Crystal	Space group	Theory	Energy of the lowest-lying plasmon [eV]
SrLa₂Sn₂	P4/mbm	ML-r2SCAN	12
BaSr₂LaIr	P4/mmm	ML-r2SCAN	8
SrCa₂YSe₄	Pm	ML-r2SCAN	1
Sc₂TiRu₃	P4/mmm	ML-r2SCAN	11
TiCoIr6	P4/mmm	ML-r2SCAN	16
Ba₅Ag₄	C2/m	ML-r2SCAN	7
Sr₂AuPt₃	Cm	ML-r2SCAN	11
SbCoS	P4/nmm	ML-r2SCAN	21
Zr₅CS₅	C2/m	ML-r2SCAN	20
Ba₄CuIn	P4/mmm	ML-r²SCAN+rVV10	8
GaZr₄	I4/m	ML-r2SCAN	16
Ca₆AuGa₅	Cmmm	ML-r2SCAN	12